ML estimates for real and hypothetical materials (not calculations):

ML-HSE06 predicts that H at an interstitial site in HfAg3RbSe4 (space group P-43m, no. 215) (remark: further charges may be stable) has a charge-state transition level (+1/0) referenced to the VBM of 0.98 eV.

ML-r2SCAN predicts that Pd3Ru on amorphous Al2O3 (remark: a learned potential made the glass) has a work per unit area to separate the interface without relaxation of 1.07 J m-2.

ML-r2SCAN+rVV10 predicts that glassy K-Ge-Ta-O (cation ratio K:Ge:Ta = 47:31:22) (remark: a learned potential made the glass) has a volumetric mass density of 4.49 g/cm3.

ML-r2SCAN+rVV10 with HSE06 band edges gives Fm-3m TaC(100) on a Fm-3m Rb2Te(110) substrate (remark: this method failed a lab check) a barrier height ΦBn of 0.71 eV.

ML-HSE06 predicts that substitutional C on the O site in In8Ba8O19 (space group Cm, no. 8) (remark: further charges may be stable) has a charge-state transition level (+1/0) referenced to the VBM of 1.96 eV.

ML-r2SCAN gives PbHf2O5 (space group P-1) a predicted band-gap energy of 3.00 eV.

ML-r2SCAN+rVV10 predicts that K3Y3ZrSe8 (space group R-3m) has an electron band mass of 0.69 m₀.

ML-r2SCAN gives PtRb2Ge2Se6 (space group P3, no. 143) a clamped-ion permittivity ε∞ computed with the r2SCAN functional of 5.88.

ML-HSE06 + spin-orbit coupling gives the interface of Ge with AlPSb (37.5% Sb) on GaAs(001) (remark: this method failed a lab check) a valence-band edge of the first layer above that of the second layer of 0.72 eV.

ML-r2SCAN with HSE06's shift gives amorphous Si42Ge37Ti11Ni10 oxide (remark: a learned potential made the glass; this method failed a lab check) a predicted band gap energy by the Tauc method of 5.00 eV.

ML-r2SCAN gives Ga8Cu3Mg3 (space group R3, no. 146) an unscreened plasma frequency of 5.11 eV.

ML-r2SCAN with HSE06 band edges gives Ni on Ge(111) (remark: this method failed a lab check) a barrier height ΦBn of 0.64 eV.

ML-r2SCAN predicts that amorphous HfSiO4 covered by ZrSi (remark: a learned potential made the glass) has a work per unit area to separate the interface without relaxation of 1.57 J m-2.

ML-r2SCAN+rVV10 gives TaSb3 (space group P21/m, no. 11) a ΔHf of -0.04 eV/atom.

ML-r2SCAN predicts that Ga2MoO5 (space group C2/c) has a ΔHf of -2.01 eV/atom.

ML-HSE06 predicts that Ba2AsO4F (space group P4/nmm, no. 129) has a predicted band-gap energy of 5.81 eV.